Machine-learning estimates for materials that may not exist (not simulated directly):

We ran ML-r2SCAN+rVV10 with HSE06 band edges on RuTe2(110) (Pa-3) deposited on Cu3VSe4(110) (P-43m) and found that its valence offset (film less substrate) is -0.22 eV. When Sm2O2S(0001) (P-3m1) deposited on LaAsTe(101) (Pnma) is calculated with ML-r2SCAN+rVV10 with HSE06 band edges (remark: 4f levels left out), the valence offset (film less substrate) is -2.17 eV. We ran ML-r2SCAN+rVV10 with HSE06 band edges on Pnma BaH2(100) on Pnma Sb2S3(100) and found that its valence offset (film less substrate) is -0.38 eV. When MoS2(0001) (P63/mmc) deposited on Ga2O3(01-12) (R-3c) is calculated with ML-r2SCAN+rVV10 with HSE06 band edges, the valence offset (film less substrate) is 2.22 eV. When ZnSiN2(100) (Pna21) deposited on As2Te3(001) (C2/m) is calculated with ML-r2SCAN+rVV10 with HSE06 band edges, the valence offset (film less substrate) is -1.67 eV. When K2HgO2(001) (I4/mmm) deposited on AlInN2(100) (Pmc21) [wurtzite (11-20)] is calculated with ML-r2SCAN+rVV10 with HSE06 band edges, the valence offset (film less substrate) is -1.77 eV. We ran ML-r2SCAN+rVV10 with HSE06 band edges on Fm-3m BaO(100) on P4/nmm CaHI(001) and found that its valence offset (film less substrate) is 2.42 eV. When Ga2AsP(001) (P-4m2) [zincblende (100)] deposited on Si(110) (Fd-3m), lattice match 3 is calculated with ML-r2SCAN+rVV10 with HSE06 band edges, the valence offset (film less substrate) is -0.14 eV. We ran ML-r2SCAN+rVV10 with HSE06 band edges on ScTaO4(110) (P2/c) deposited on NdGaO3(100) (Pnma) (remark: 4f levels left out) and found that its valence offset (film less substrate) is 0.03 eV. When TbVO4(100) (I41/amd) deposited on Ba2TiO4(001) (P21/c) is calculated with ML-r2SCAN+rVV10 with HSE06 band edges (remark: 4f levels left out), the valence offset (film less substrate) is -1.38 eV. When PbF4(001) (I4/mmm) deposited on BiInO3(110) (Pna21) is calculated with ML-r2SCAN+rVV10 with HSE06 band edges, the valence offset (film less substrate) is -2.94 eV. When GaSe(0001) (P-6m2) deposited on NaHoS2(0001) (R-3m) is calculated with ML-r2SCAN+rVV10 with HSE06 band edges (remark: 4f levels left out), the valence offset (film less substrate) is -1.14 eV. When Nb2O5(100) (C2/c) deposited on GaSb(110) (F-43m) is calculated with ML-r2SCAN+rVV10 with HSE06 band edges, the valence offset (film less substrate) is -3.78 eV. We ran ML-r2SCAN+rVV10 with HSE06 band edges on SrMoO4(001) (I41/a) deposited on Li2Se(110) (Fm-3m), lattice match 3 and found that its valence offset (film less substrate) is -3.01 eV. When KPrS2(10-11) (R-3m) deposited on InP(110) (F-43m), lattice match 2 is calculated with ML-r2SCAN+rVV10 with HSE06 band edges (remark: 4f levels left out), the valence offset (film less substrate) is -0.97 eV. We ran ML-r2SCAN+rVV10 with HSE06 band edges on SiO2(101) (P41212) deposited on CsPbCl3(100) (Pm-3m) and found that its valence offset (film less substrate) is -3.99 eV. We ran ML-r2SCAN+rVV10 with HSE06 band edges on BP(110) (F-43m) deposited on InGaO3(11-20) (P63/mmc) and found that its valence offset (film less substrate) is 2.69 eV. When BaTe(100) (Fm-3m) deposited on GeSb2Te4(0001) (R-3m) is calculated with ML-r2SCAN+rVV10 with HSE06 band edges, the valence offset (film less substrate) is -0.18 eV. When MoTe2(0001) (P63/mmc) deposited on KCl(100) (Fm-3m) is calculated with ML-r2SCAN+rVV10 with HSE06 band edges, the valence offset (film less substrate) is 2.26 eV. When InAs(111)A (F-43m) deposited on TeO3(01-12) (R-3c) is calculated with ML-r2SCAN+rVV10 with HSE06 band edges, the valence offset (film less substrate) is 2.62 eV. When P2/c ZnWO4(010) on Pbcn Rh2S3(001), fit 2 is calculated with ML-r2SCAN+rVV10 with HSE06 band edges, the valence offset (film less substrate) is -2.26 eV. We ran ML-r2SCAN+rVV10 with HSE06 band edges on Mg2GeO4(110) (Fd-3m) deposited on TiO2(100) (P42/mnm), lattice match 2 and found that its valence offset (film less substrate) is -0.60 eV. We ran ML-r2SCAN+rVV10 with HSE06 band edges on Fd-3m MgAl2O4(110) on Fm-3m CaF2(110) and found that its valence offset (film less substrate) is 2.45 eV. We ran ML-r2SCAN+rVV10 with HSE06 band edges on AgInSe2(110) (I-42d) deposited on ZnS(110) (F-43m) and found that its valence offset (film less substrate) is 0.88 eV.